Predictions of a model fitted to DFT for possibly hypothetical materials (not simulated directly)

- MgS/AlAs1−xPx (x = 0.375) interface grown on In0.375Ga0.625As(001): ML-HSE06 + spin-orbit coupling (remark: this method failed a lab check) electron barrier from the first layer into the second -0.53 eV
- InxGa1−xP (x = 0.6875)/Al0.875Ga0.125As0.875P0.0625Sb0.0625 interface grown on In0.4375Ga0.5625P(001): ML-HSE06 + spin-orbit coupling (remark: this method failed a lab check) electron barrier from the first layer into the second 0.14 eV
- Hg0.25Cd0.75Se0.0625Te0.9375/Cd0.25Mg0.75Se0.25Te0.75 interface grown on CdTe(001): ML-HSE06 + spin-orbit coupling (remark: this method failed a lab check) electron barrier from the first layer into the second 0.90 eV
- In0.1875Al0.125Ga0.6875Sb/Al0.75Ga0.25As0.0625Sb0.9375 interface grown on GaSb(001): ML-HSE06 + spin-orbit coupling (remark: this method failed a lab check) electron barrier from the first layer into the second 0.41 eV
- AlxGa1−xN (x = 0.75)/InxAl1−xN (x = 0.1875) interface grown on ZnO(0001): ML-HSE06 + spin-orbit coupling (remark: this method failed a lab check) electron barrier from the first layer into the second -0.50 eV
- CdS1−xSex (x = 0.6875)/AlAs1−xSbx (x = 0.75) interface grown on GaSb(001): ML-HSE06 + spin-orbit coupling (remark: this method failed a lab check) electron barrier from the first layer into the second 1.09 eV
- Si0.15625Ge0.78125Sn0.0625/GaAs on Ge(110): ML-HSE06 + spin-orbit coupling (remark: this method failed a lab check) electron barrier from the first layer into the second 0.04 eV
- GaSb/In0.625Al0.375As0.875P0.125 interface grown on InSb(110): ML-HSE06 + spin-orbit coupling (remark: this method failed a lab check) electron barrier from the first layer into the second -0.39 eV
- AlAs/Al0.875Ga0.125As0.8125P0.1875 on GaAs0.6875Sb0.3125(001): ML-HSE06 + spin-orbit coupling (remark: this method failed a lab check) electron barrier from the first layer into the second -0.06 eV
- ZnSe1−xTex (x = 0.75)/InxAl1−xP (x = 0.75) interface grown on Zn0.625Cd0.375Se(001): ML-HSE06 + spin-orbit coupling (remark: this method failed a lab check) electron barrier from the first layer into the second -0.45 eV
- In0.625Ga0.375As0.125P0.875/In0.125Al0.8125Ga0.0625As0.5Sb0.5 interface grown on In0.5Al0.5As(001): ML-HSE06 + spin-orbit coupling (remark: this method failed a lab check) electron barrier from the first layer into the second 0.61 eV
- ZnxCd1−xSe (x = 0.1875)/InxAl1−xAs (x = 0.6875) interface grown on GaSb(001): ML-HSE06 + spin-orbit coupling (remark: this method failed a lab check) electron barrier from the first layer into the second 0.06 eV
- GaP0.25Sb0.75/AlAs on GaAs(001): ML-HSE06 + spin-orbit coupling (remark: this method failed a lab check) electron barrier from the first layer into the second -0.16 eV
- In0.625Al0.375As0.875Sb0.125/In0.0625Al0.4375Ga0.5As0.5Sb0.5 interface grown on In0.25Al0.75Sb(001): ML-HSE06 + spin-orbit coupling (remark: this method failed a lab check) electron barrier from the first layer into the second 0.39 eV
- AlAs1−xSbx (x = 0.4375)/CdxMg1−xS (x = 0.4375) interface grown on GaAs(001): ML-HSE06 + spin-orbit coupling (remark: this method failed a lab check) electron barrier from the first layer into the second -0.28 eV
- InAs1−xPx (x = 0.3125)/In0.5625Ga0.4375As0.5625P0.4375 interface grown on InP(001): ML-HSE06 + spin-orbit coupling (remark: this method failed a lab check) electron barrier from the first layer into the second 0.21 eV
- Si0.1875Ge0.8125/Si0.40625Ge0.59375 on Al0.875Ga0.125P(110): ML-HSE06 + spin-orbit coupling (remark: this method failed a lab check) electron barrier from the first layer into the second -0.05 eV
- Si0.625Ge0.375/Si0.8125Ge0.1875 on Ge(110): ML-HSE06 + spin-orbit coupling (remark: this method failed a lab check) electron barrier from the first layer into the second -0.12 eV
- HgxCd1−xTe (x = 0.6875)/ZnxMg1−xTe (x = 0.4375) interface grown on CdTe(001): ML-HSE06 + spin-orbit coupling (remark: this method failed a lab check) electron barrier from the first layer into the second 1.49 eV
- In0.4375Al0.4375Ga0.125Sb/InxAl1−xAs (x = 0.6875) interface grown on Al0.8125Ga0.1875Sb(001): ML-HSE06 + spin-orbit coupling (remark: this method failed a lab check) electron barrier from the first layer into the second -0.87 eV
- CdxMg1−xSe (x = 0.1875)/AlAs1−xPx (x = 0.5) interface grown on In0.375Al0.625As(110): ML-HSE06 + spin-orbit coupling (remark: this method failed a lab check) electron barrier from the first layer into the second -0.14 eV
- InP/InAs1−xPx (x = 0.8125) interface grown on GaAs(001): ML-HSE06 + spin-orbit coupling (remark: this method failed a lab check) electron barrier from the first layer into the second -0.08 eV
- ZnS1−xSex (x = 0.8125)/Al0.375Ga0.625As0.9375Sb0.0625 interface grown on Ge(110): ML-HSE06 + spin-orbit coupling (remark: this method failed a lab check) electron barrier from the first layer into the second 0.31 eV
- AlAs0.5625P0.25Sb0.1875/ZnS0.75Se0.25 on Si0.625Ge0.375(001): ML-HSE06 + spin-orbit coupling (remark: this method failed a lab check) electron barrier from the first layer into the second 0.14 eV
- GaAs1−xSbx (x = 0.6875)/Zn0.8125Cd0.1875S0.5625Se0.4375 interface grown on In0.8125Ga0.1875P(001): ML-HSE06 + spin-orbit coupling (remark: this method failed a lab check) electron barrier from the first layer into the second -0.18 eV
- AlxGa1−xSb (x = 0.1875)/AlxGa1−xSb (x = 0.6875) interface grown on InAs(001): ML-HSE06 + spin-orbit coupling (remark: this method failed a lab check) electron barrier from the first layer into the second 0.26 eV
- AlxGa1−xAs (x = 0.75)/ZnS1−xSex (x = 0.8125) interface grown on GaAs(001): ML-HSE06 + spin-orbit coupling (remark: this method failed a lab check) electron barrier from the first layer into the second -0.24 eV
- MgS1−xSex (x = 0.4375)/In0.1875Al0.75Ga0.0625As0.8125Sb0.1875 interface grown on AlAs(001): ML-HSE06 + spin-orbit coupling (remark: this method failed a lab check) electron barrier from the first layer into the second -0.12 eV
- AlAs0.8125Sb0.1875/Al0.1875Ga0.8125As0.625P0.375 on In0.625Al0.375As(001): ML-HSE06 + spin-orbit coupling (remark: this method failed a lab check) electron barrier from the first layer into the second -0.16 eV
- AlxGa1−xAs (x = 0.75)/GaP1−xSbx (x = 0.5) interface grown on InP(001): ML-HSE06 + spin-orbit coupling (remark: this method failed a lab check) electron barrier from the first layer into the second 0.06 eV
- InxGa1−xAs (x = 0.125)/AlAs interface grown on GaAs(110): ML-HSE06 + spin-orbit coupling (remark: this method failed a lab check) electron barrier from the first layer into the second 0.20 eV
- ZnTe/CdSe1−xTex (x = 0.625) interface grown on MgTe(001): ML-HSE06 + spin-orbit coupling (remark: this method failed a lab check) electron barrier from the first layer into the second -0.78 eV